Surrogate-model predictions

alpha-quartz SiO2 [P3221], Be on Si's site next to C on Si's site by ML-predicted HSE06 hybrid DFT (remark: shallow levels aren't counted) => ε(2-/-) − E_v 3.59 eV
hexagonal lanthanum oxide, Cr interstitial complexed with a H interstitial by ML-HSE06 hybrid DFT (remark: shallow levels aren't counted) => ε(3-/2-) − E_v 5.24 eV
4H-silicon carbide [P63mc, No. 186], S incorporated on the C sublattice complexed with a Cl interstitial by ML-predicted HSE06 hybrid DFT (remark: shallow levels aren't counted) => ε(+/3+) − E_v 1.26 eV
α-alumina, Cl incorporated on the O sublattice complexed with Fe incorporated on the Al sublattice by ML-HSE06 hybrid DFT (remark: shallow levels aren't counted) => ε(+/2+) − E_v 0.74 eV
alpha-quartz germanium dioxide [P3121, No. 152], Mn incorporated on the Ge sublattice complexed with Si incorporated on the Ge sublattice by ML-predicted HSE06 hybrid DFT (remark: shallow levels aren't counted) => ε(-/0) − E_v 3.86 eV
h-boron nitride [P63/mmc, No. 194], O incorporated on the N sublattice complexed with Re incorporated on the B sublattice by ML-predicted HSE06 hybrid DFT (remark: shallow levels aren't counted) => ε(+/2+) − E_v 1.46 eV
zinc-blende indium phosphide [F-43m, No. 216], S incorporated on the P sublattice complexed with a vanadium interstitial by surrogate HSE06 hybrid DFT (remark: shallow levels aren't counted) => ε(+/2+) − E_v 0.86 eV
cubic cadmium telluride, Sn incorporated on the Cd sublattice complexed with a H interstitial by ML-HSE06 hybrid DFT (remark: shallow levels aren't counted) => ε(+/3+) − E_v 0.3 eV
romarchite (tin monoxide), Nb incorporated on the Sn sublattice complexed with a missing O atom by ML-estimated HSE06 hybrid DFT (remark: shallow levels aren't counted) => ε(+/3+) − E_v 0.09 eV
antiferrodistortive strontium titanate, W incorporated on the Sr sublattice complexed with a missing O atom by ML-estimated HSE06 hybrid DFT (remark: shallow levels aren't counted) => ε(3+/4+) − E_v 2.93 eV
wurtzite AlN [P63mc], Zr on Al's site next to interstitial Fe by ML-estimated HSE06 hybrid DFT (remark: shallow levels aren't counted) => ε(2+/3+) − E_v 0.55 eV
wurtzite ZnO [P63mc], C on O's site next to interstitial Fe by ML-estimated HSE06 hybrid DFT (remark: shallow levels aren't counted) => ε(+/2+) − E_v 1.4 eV
ceria (CeO2) [Fm-3m], Fe on Ce's site next to interstitial Co by ML-estimated HSE06 hybrid DFT (remark: shallow levels aren't counted) => ε(3-/2-) − E_v 3.38 eV
2H-MoS2 [P63/mmc], In on Mo's site next to Zn on Mo's site by ML-estimated HSE06 hybrid DFT (remark: shallow levels aren't counted) => ε(2-/-) − E_v 0.46 eV
m-hafnium oxide, missing Hf atom complexed with an O interstitial by ML-estimated HSE06 hybrid DFT (remark: shallow levels aren't counted) => ε(6-/4-) − E_v 3.42 eV
zinc-blende SiGe [F-43m], B on Ge's site next to Mg on Ge's site, an ordered alloy by surrogate HSE06 hybrid DFT (remark: shallow levels aren't counted) => ε(3-/-) − E_v 0.6 eV